Values estimated by a neural network.

MgInSi<sub>2</sub>Te<sub>6</sub> (R3) by ML-r²SCAN+rVV10 => ρ × λ (worst axis) 72 ×10⁻¹⁶ Ω m²
TiPd<sub>9</sub>Hg<sub>2</sub> (P4/mmm) by ML-DFT-r2SCAN => absorption cross section per unit volume of a small sphere in water from 400 to 700 nm 12.9 μm²/μm³